compound, theory, free energy of segregation to grain boundaries [eV]
Ta solute in Ni at 450 K, ML-r2SCAN meta-GGA, -0.52
Li solute in Mo at 900 K, ML-r2SCAN meta-GGA, -0.56
Au solute in Ti at 800 K, ML-r2SCAN meta-GGA, -0.33
Zn in Al at 400 K, ML-r2SCAN meta-GGA, -0.16
Br solute in Cu at 900 K, ML-r2SCAN meta-GGA, -1.09
P in Ni at 550 K, ML-r2SCAN meta-GGA, -1.05
La in Rh at 600 K, ML-r2SCAN meta-GGA, -1.81
Pd solute in Al at 900 K, ML-r2SCAN meta-GGA, -0.36